I$\bar{4}$2d CdGeAs$_{2}$ (101) on a Fm$\bar{3}$m NaBr (110) substrate | ML-r2SCAN+rVV10 (remark: this method failed a lab check) | work of separation per unit area 0.29 J m-2
P6$_{3}$mc InN (11$\bar{2}$0) on a P4/mmm MnIr (110) substrate | ML-r2SCAN+rVV10 (remark: this method failed a lab check) | work of separation per unit area 2.85 J m-2
Pm$\bar{3}$m NdHg (100) on a Fm$\bar{3}$m K$_{2}$PdCl$_{6}$ (111) substrate | ML-r2SCAN+rVV10 (remark: this method failed a lab check) | work of separation per unit area 3.29 J m-2
P6$_{3}$/mmc Ru (10$\bar{1}$1) on a P4$_{1}$2$_{1}$2 MgAs$_{4}$ (101) substrate | ML-r2SCAN+rVV10 (remark: this method failed a lab check) | work of separation per unit area 2.89 J m-2
F$\bar{4}$3m ZnTe (110) on a P$\bar{1}$ In$_{4}$Sn$_{3}$O$_{12}$ (001) substrate, lattice match 2 | ML-r2SCAN+rVV10 (remark: this method failed a lab check) | work of separation per unit area 0.81 J m-2
F$\bar{4}$3m BP (110) on a Cmcm BaPdS$_{2}$ (110) substrate | ML-r2SCAN+rVV10 (remark: this method failed a lab check) | work of separation per unit area 0.52 J m-2
P$\bar{3}$m1 Sc$_{2}$C (0001) on an I4$_{1}$/a CaWO$_{4}$ (001) substrate | ML-r2SCAN+rVV10 (remark: this method failed a lab check) | work of separation per unit area 2.40 J m-2
P4/nmm ZrS (001) on a Fm$\bar{3}$m MgO (100) substrate | ML-r2SCAN+rVV10 (remark: this method failed a lab check) | work of separation per unit area 0.42 J m-2
P4$_{2}$/mnm RuO$_{2}$ (110) on a F$\bar{4}$3m YNiBi (110) substrate | ML-r2SCAN+rVV10 (remark: this method failed a lab check) | work of separation per unit area 2.57 J m-2
Fm$\bar{3}$m NiSi$_{2}$ (111) on a Fm$\bar{3}$m Li$_{2}$Te (111) substrate | ML-r2SCAN+rVV10 (remark: this method failed a lab check) | work of separation per unit area 0.49 J m-2
Fm$\bar{3}$m NdSb (100) on a P$\bar{6}$m2 GaSe (0001) substrate | ML-r2SCAN+rVV10 (remark: this method failed a lab check) | work of separation per unit area 0.31 J m-2
F$\bar{4}$3m TmNiSb (110) on an Ia$\bar{3}$ Gd$_{2}$O$_{3}$ (110) substrate | ML-r2SCAN+rVV10 (remark: this method failed a lab check) | work of separation per unit area 1.37 J m-2
Ia$\bar{3}$ La$_{2}$O$_{3}$ (110) on an I4$_{1}$/amd TiO$_{2}$ (101) substrate | ML-r2SCAN+rVV10 (remark: this method failed a lab check) | work of separation per unit area 1.46 J m-2
I-42d MgGeAs2(110) on R-3c InF3(11-20) | ML-r2SCAN+rVV10 (remark: this method failed a lab check) | work of separation per unit area 1.39 J m-2
P6$_{3}$/mmc BN (0001) on a P4/mmm CuAu (001) substrate | ML-r2SCAN+rVV10 (remark: this method failed a lab check) | work of separation per unit area 0.55 J m-2
Pm$\bar{3}$n Mo$_{3}$Ga (110) on a Fm$\bar{3}$m Al (110) substrate | ML-r2SCAN+rVV10 (remark: this method failed a lab check) | work of separation per unit area 4.58 J m-2
I41/amd Sn(100) on Fm-3m Cu(110) | ML-r2SCAN+rVV10 (remark: this method failed a lab check) | work of separation per unit area 2.21 J m-2
Pm-3m VTc(110) on R-3m GaGeTe(0001) | ML-r2SCAN+rVV10 (remark: this method failed a lab check) | work of separation per unit area 1.29 J m-2
P$\bar{6}$m2 WC (10$\bar{1}$1) on a P$\bar{3}$m1 BaMg$_{2}$As$_{2}$ (0001) substrate | ML-r2SCAN+rVV10 (remark: this method failed a lab check) | work of separation per unit area 2.07 J m-2
Im$\bar{3}$m Ta (110) on a Fm$\bar{3}$m SrSe (100) substrate | ML-r2SCAN+rVV10 (remark: this method failed a lab check) | work of separation per unit area 1.10 J m-2
P3$_{1}$21 BaZnO$_{2}$ (01$\bar{1}$2) on an I4/mmm Ba$_{2}$PbO$_{4}$ (001) substrate | ML-r2SCAN+rVV10 (remark: this method failed a lab check) | work of separation per unit area 1.17 J m-2
Ccce AuSn$_{4}$ (010) on a Fm$\bar{3}$m SnF$_{3}$ (100) substrate | ML-r2SCAN+rVV10 (remark: this method failed a lab check) | work of separation per unit area 0.27 J m-2
Pmn21 Cu2HgSiSe4(010) on P-3m1 Er2O2Se(0001), fit 3 | ML-r2SCAN+rVV10 (remark: this method failed a lab check) | work of separation per unit area 0.45 J m-2
I4/mmm TiGa$_{3}$ (112) on an I4/mmm HfH$_{2}$ (101) substrate | ML-r2SCAN+rVV10 (remark: this method failed a lab check) | work of separation per unit area 2.41 J m-2